Q: What does ML-r2SCAN+rVV10 give for the Bi<sub>2</sub>Te<sub>3</sub> monolayer/TaC(100) interface?
A: The unrelaxed separation energy per unit area is 0.67 J m-2.

Task: estimate the ML-r2SCAN+rVV10 result for the Sb<sub>2</sub>Te<sub>3</sub> monolayer/Sb(01-12) interface.
Answer: unrelaxed separation energy per unit area 0.37 J m-2

Q: What does ML-r2SCAN+rVV10 give for the PtTe<sub>2</sub> monolayer/Ti(0001) interface?
A: The unrelaxed separation energy per unit area is 2.27 J m-2.

Task: estimate the ML-r2SCAN+rVV10 result for the MoSSe monolayer (S side down)/Ta<sub>2</sub>Se interface.
Answer: unrelaxed separation energy per unit area 0.37 J m-2

Task: estimate the ML-r2SCAN+rVV10 result for monolayer GaTe on AuAl2(111).
Answer: unrelaxed separation energy per unit area 0.44 J m-2

Q: What does ML-r2SCAN+rVV10 give for the BiOBr monolayer/CoSi<sub>2</sub>(111) interface?
A: The unrelaxed separation energy per unit area is 0.28 J m-2.

Task: estimate the ML-r2SCAN+rVV10 result for monolayer HfSe2 on IrTe2.
Answer: unrelaxed separation energy per unit area 0.28 J m-2

Q: What does ML-r2SCAN+rVV10 give for the GaSe monolayer/Hf(10-10) interface?
A: The unrelaxed separation energy per unit area is 5.00 J m-2.

Q: What does ML-r2SCAN+rVV10 give for the α-In<sub>2</sub>Se<sub>3</sub> monolayer (tetrahedral In down)/W(110) interface?
A: The unrelaxed separation energy per unit area is 5.14 J m-2.

Q: What does ML-r2SCAN+rVV10 give for the PtSe<sub>2</sub> monolayer/Sn(100) interface?
A: The unrelaxed separation energy per unit area is 0.49 J m-2.

Task: estimate the ML-r2SCAN+rVV10 result for the ZrSe<sub>3</sub> monolayer/TaC(100) interface.
Answer: unrelaxed separation energy per unit area 1.32 J m-2

Q: What does ML-r2SCAN+rVV10 give for the WSi<sub>2</sub>N<sub>4</sub> monolayer/NbS<sub>2</sub> interface?
A: The unrelaxed separation energy per unit area is 0.33 J m-2.

Q: What does ML-r2SCAN+rVV10 give for the SnS monolayer/TiSe<sub>2</sub> interface?
A: The unrelaxed separation energy per unit area is 0.35 J m-2.

Q: What does ML-r2SCAN+rVV10 give for monolayer SnO on TaN(110)?
A: The unrelaxed separation energy per unit area is 1.92 J m-2.

Task: estimate the ML-r2SCAN+rVV10 result for the h-BN monolayer/HfTe<sub>2</sub> interface.
Answer: unrelaxed separation energy per unit area 0.25 J m-2

Task: estimate the ML-r2SCAN+rVV10 result for monolayer HfSe2 on Pt3Sn(111).
Answer: unrelaxed separation energy per unit area 0.82 J m-2

Task: estimate the ML-r2SCAN+rVV10 result for the PdS<sub>2</sub> monolayer/RhTe<sub>2</sub> interface.
Answer: unrelaxed separation energy per unit area 0.32 J m-2

Q: What does ML-r2SCAN+rVV10 give for monolayer PdS2 on Ta(110)?
A: The unrelaxed separation energy per unit area is 6.44 J m-2.

Q: What does ML-r2SCAN+rVV10 give for monolayer MoSe2 on Mg(0001)?
A: The unrelaxed separation energy per unit area is 0.50 J m-2.

Q: What does ML-r2SCAN+rVV10 give for the α-In<sub>2</sub>Se<sub>3</sub> monolayer (octahedral In down)/ZrTe<sub>2</sub> interface?
A: The unrelaxed separation energy per unit area is 0.28 J m-2.

Q: What does ML-r2SCAN+rVV10 give for monolayer SnS2 on VN(100)?
A: The unrelaxed separation energy per unit area is 0.86 J m-2.

Task: estimate the ML-r2SCAN+rVV10 result for the SnS monolayer/Rh(111) interface.
Answer: unrelaxed separation energy per unit area 2.05 J m-2

Q: What does ML-r2SCAN+rVV10 give for the Bi<sub>2</sub>Se<sub>3</sub> monolayer/Ti(10-11) interface?
A: The unrelaxed separation energy per unit area is 5.96 J m-2.

Q: What does ML-r2SCAN+rVV10 give for the WSSe monolayer (S side down)/TaN(100) interface?
A: The unrelaxed separation energy per unit area is 1.47 J m-2.

Task: estimate the ML-r2SCAN+rVV10 result for the PtS<sub>2</sub> monolayer/Cu(100) interface.
Answer: unrelaxed separation energy per unit area 1.40 J m-2

Q: What does ML-r2SCAN+rVV10 give for the BiOBr monolayer/Cu(110) interface?
A: The unrelaxed separation energy per unit area is 0.55 J m-2.

Task: estimate the ML-r2SCAN+rVV10 result for monolayer BiOBr on Cu(100).
Answer: unrelaxed separation energy per unit area 0.50 J m-2

Task: estimate the ML-r2SCAN+rVV10 result for the ZrS<sub>2</sub> monolayer/NiSi<sub>2</sub>(110) interface.
Answer: unrelaxed separation energy per unit area 0.39 J m-2

Task: estimate the ML-r2SCAN+rVV10 result for the arsenene monolayer/ZrSiS interface.
Answer: unrelaxed separation energy per unit area 0.27 J m-2

Task: estimate the ML-r2SCAN+rVV10 result for the WSe<sub>2</sub> monolayer/TaC(100) interface.
Answer: unrelaxed separation energy per unit area 0.60 J m-2

Q: What does ML-r2SCAN+rVV10 give for the SnO monolayer/TaC(100) interface?
A: The unrelaxed separation energy per unit area is 0.74 J m-2.

Q: What does ML-r2SCAN+rVV10 give for the ZrNCl monolayer/ZrSiTe interface?
A: The unrelaxed separation energy per unit area is 0.22 J m-2.